A fitted model's guesses for known or invented materials (not first-principles results)

formula, symmetry, functional, remark, predicted lowest direct bandgap [eV]
triclinic Br1 Se3 Te2, "P-1, triclinic", ML-HSE06, -, 1.3
TlInZnSe3, P21/m, ML-r2SCAN+rVV10, -, 1.4
BeCN2, I-42d, ML-HSE06, -, 5.8
monoclinic C8H12O2Mo, "P21, monoclinic", ML-HSE06, -, 3.6
orthorhombic In4 Pr2 S3 Te3, "Amm2, orthorhombic", ML-r2SCAN+rVV10, 4f levels left out, 0.8
hexagonal Cl3 Li1 Pb3 Se4 Si1, "P63, hexagonal", ML-HSE06, -, 3.1
cubic anhydrous zinc sulfate, "F-43m, cubic", ML-HSE06, -, 6.6
orthorhombic Ca2 Hg1 Te3, "Pnma, orthorhombic", ML-r2SCANh, -, 1.7
rhombohedral Al2 Be1 Mg1 O7 Si1, "R3, rhombohedral", ML-r2SCAN, -, 5.8
orthorhombic potassium metazirconate, "Cmc21, orthorhombic", ML-r2SCAN, -, 4.4
rhombohedral Al27 Sb19 Se8, "R3, rhombohedral", ML-HSE06, -, 1.5
Ba2(OH)2BrCl, P3m1, ML-r2SCAN, -, 5.0
Ca4GeSe5, P2/c, ML-r2SCANh, -, 3.0
monoclinic Ag1 Br8 Hg2 V1, "P21, monoclinic", ML-r2SCAN+rVV10, -, 0.7
monoclinic O5 Si1 Sm1 Y1, "C2/c, monoclinic", ML-r2SCAN, 4f levels left out, 5.2
monoclinic La1 N5 Ti3, "Cm, monoclinic", ML-r2SCAN, -, 1.0
monoclinic Cr4 F20 Pb3 Rb2, "P21/c, monoclinic", ML-r2SCAN+U, -, 2.9
AmF2, Pnma, ML-HSE06, -, 2.0
orthorhombic Au1 F7 Sn1 Sr1, "Pma2, orthorhombic", ML-r2SCAN, -, 2.0
hexagonal Fe3 Mn9 O27 Sb4 Sr8, "P-62m, hexagonal", ML-r2SCAN+U, -, 1.3
orthorhombic C1 K2 Mn1 O5, "Cmc21, orthorhombic", ML-r2SCANh, -, 3.6
CoH22C25N12, P21/c, ML-r2SCAN+rVV10, -, 1.6
rhombohedral Al1 Cr2 Na1 O8, "R3, rhombohedral", ML-HSE06, -, 3.8
Si2GeS5, P21/c, ML-r2SCAN+rVV10, -, 2.7
Bi2Sr3Te6, R-3m, ML-GW (G₀W₀@r2SCAN), -, 1.4
Ba3HfGe2O9, F-43m, ML-HSE06, -, 4.6
Li4CoAuO5, Cmcm, ML-r2SCAN+U, -, 2.2
orthorhombic Cu2 Ho2 O5, "Pna21, orthorhombic", ML-r2SCAN+U, 4f levels left out, 2.1
rhombohedral Al1 Ca1 In1 N4 Sn1, "R-3m, rhombohedral", ML-r2SCAN+rVV10, -, 1.8
orthorhombic Ca1 Co1 Cr1 F10 Fe1, "P212121, orthorhombic", ML-HSE06, -, 3.6
triclinic O17 Sn4 Sr7 Zr1, "P-1, triclinic", ML-r2SCAN+U, -, 3.8
Pa3In3Pt3Se11S14, C2/c, ML-HSE06, -, 1.8